- CaHf3Mn2Ga3 (space group C2/m): ML-DFT (r2SCAN) plasmonic quality −ε1/ε2 at 633 nm 0.06
- intermetallic Rh₂VIn (space group P4/mmm): ML-DFT (r2SCAN) plasmonic quality −ε1/ε2 at 633 nm 0.05
- intermetallic IrPtZn₅ (space group P4/mmm): ML-DFT (r2SCAN) plasmonic quality −ε1/ε2 at 633 nm 0.74
- magnesium titanium oxide (MgTi₃O₆) (space group Ia3̄): ML-DFT (r2SCAN) plasmonic quality −ε1/ε2 at 633 nm 0.00
- ScCu2Zr2 (space group I4/mmm): ML-DFT (r2SCAN) plasmonic quality −ε1/ε2 at 633 nm 0.17
- Sn₅As₄Zn (space group P4₂/mmc): ML-DFT (r2SCAN) plasmonic quality −ε1/ε2 at 633 nm 0.43
- intermetallic Pd₅In₄Sn (space group P4/mmm): ML-DFT (r2SCAN) plasmonic quality −ε1/ε2 at 633 nm 0.50
- intermetallic MgMn₂Hg₆Pd₃ (space group P4/mnc): ML-DFT (r2SCAN) plasmonic quality −ε1/ε2 at 633 nm 0.44
- La3Mg3IrCu2 (space group I4/mmm): ML-DFT (r2SCAN) plasmonic quality −ε1/ε2 at 633 nm 0.46
- La2PtPd3Ga2 (space group P3m1): ML-DFT (r2SCAN) plasmonic quality −ε1/ε2 at 633 nm 0.37
- intermetallic Pt₉AgIn₂ (space group P4/mmm): ML-DFT (r2SCAN) plasmonic quality −ε1/ε2 at 633 nm 0.34
- intermetallic Mg₅Ag₄In (space group P4/mmm): ML-DFT (r2SCAN) plasmonic quality −ε1/ε2 at 633 nm 1.51
- strontium copper iron oxide (Sr₃CuFe₂O₈) (space group Pmmm): ML-DFT (r2SCAN) plasmonic quality −ε1/ε2 at 633 nm 0.03
- Sr2RuGa3 (space group R-3m): ML-DFT (r2SCAN) plasmonic quality −ε1/ε2 at 633 nm 0.32
- intermetallic Cu₁₂InTl₃ (space group P4/mmm): ML-DFT (r2SCAN) plasmonic quality −ε1/ε2 at 633 nm 1.43
- intermetallic Y₄In₄Ag₃Au₉ (space group P2₁/m): ML-DFT (r2SCAN) plasmonic quality −ε1/ε2 at 633 nm 0.59